Throughout this document, values are a machine-learned model's estimates of what the named functional would produce, not calculations or measurements. Some random noise has been added.

[ML-predicted r2SCAN] The best-site segregation energy for the Pd interstitial at the buried interface of ScCu-covered Si(001) (remark: an idealized interface) is -1.55 eV.
Applied to Ta at a site normally held by Si as a nearest neighbour of interstitial Sc in SiGe, ML-predicted HSE06 gives the binding energy (separated minus paired, all defects neutral) as about 2.0 eV.
Using ML-predicted HSE06, we find that the neutral complex binding energy for the 1NN complex of one O atom in place of a host Se atom with a single Al adatom in monolayer WSe2 is 1.8 eV.
In the ML-predicted r2SCAN description of Au(001) on rock salt-type VN(110) with an amount of C equivalent to 2/3 ML where the two meet (remark: not checked against measurements), the film-substrate work of separation (including relaxation, with the impurity remaining on the surface where it is more stable) is 1.1 J/m².
For reference, the ML-predicted HSE06 binding energy (separated minus paired, all defects neutral) for substitutional Zr on the Si site paired with Ag occupying one Si site at nearest-neighbour distance in silicon is 1.5 eV.
[ML-predicted r2SCAN] The segregation energy (best interface site versus semiconductor bulk, negative values favour pile-up) for Bi on the Si sublattice placed at the RhGa (relaxed from COD 1540930)-on-Si(111) interface (remark: an idealized interface) is -1.6 eV.
Note that the ML-predicted HSE06 pairing energy (isolated neutral defects minus neutral pair, positive if bound) for a complex of the O vacancy and the Pd-on-La substitution at nearest-neighbour separation in La2O3 is about 1.3 eV.
For a vacancy with two Ga on neighbouring lattice sites in Si (Fd-3m) (remark: all defects neutral), we find the ML-predicted HSE06 overall binding energy to be 3.0 eV.
Next is the Mg(0001)-on-W-ended CuAl2-type W2B(001) interface carrying 3.8e14 Ti atoms per square centimetre (remark: this method has passed no lab check, and failed one on pairs that react), where ML-predicted r2SCAN+rVV10 puts the separation energy per unit area (after relaxation, impurity kept on the side that minimizes the energy) at 2.45 J/m².
For the 1NN complex of Ge occupying one Zr site with the Al-on-Zr substitution in monoclinic ZrO2 (remark: all defects neutral), the defect-defect binding energy expected from ML-predicted HSE06 is 0.4 eV.
Based on ML-predicted r2SCAN, the separation energy per unit area (after relaxation, impurity kept on the side that minimizes the energy) for a film of NiAl(110) on Ta-ended CuAl2-type Ta2B(001) with C at a dose of 7.5e14 cm^-2 at the interface (remark: not checked against measurements) is estimated at about 2.6 J/m².
Evaluating the segregation energy (energy change on moving the dopant from inside the semiconductor to its most stable interface site) for NbGe2 on Si(111) with one Sn atom in place of a host Si atom at the interface (remark: an idealized interface) with ML-predicted r2SCAN gives -0.7 eV.
Within ML-predicted HSE06, the defect-defect binding energy for the 1NN complex of one Br atom in place of a host Ge atom with the Na_i defect in SiGe (remark: all defects neutral) comes to 1.30 eV.
Note on a single Mn interstitial and a single B interstitial in adjacent positions in the orthorhombic Si2N2O lattice: binding energy (separated minus paired, all defects neutral) with ML-predicted HSE06 is 4.1 eV.
Question: For an interface between LaH2 and Si(111) containing substitutional Se on the Si site (remark: an idealized interface), what is the bulk-to-interface transfer energy (dopant energy at the best interface site minus that in the semiconductor) in ML-predicted r2SCAN? Answer: -0.92 eV.
